Estimated by a model fitted to DFT

Calculations on Bi migration by the interstitial mechanism in YF3 (Pnma) (orthorhombic, charge +1) with ML-predicted DFT (r2SCAN) yield a migration barrier of 0.98 eV.
With surrogate hybrid DFT (HSE06), we obtain for a hydrogen interstitial adjacent to beryllium replacing hafnium (H_i–Be_Hf) in baddeleyite-type hafnium dioxide (remark: shallow levels aren't counted) an E(+/−) - E_VBM of 1.12 eV.
With ML-hybrid DFT (HSE06), we obtain for Ge on Ga's site next to interstitial Li in zinc-blende GaAs (F-43m) an association energy (positive if bound) for (Ge_Ga–Li_i)⁰ from Ge_Ga⁺ + Li_i⁺ + 2 e⁻ of -0.08 eV.
Calculations on an iron interstitial adjacent to arsenic replacing boron (Fe_i–As_B) in boron nitride (BN) (F-43m) with surrogate hybrid DFT (HSE06) yield an association energy (positive if bound) for (As_B–Fe_i)³⁺ from As_B²⁺ + Fe_i⁺ of -1.55 eV.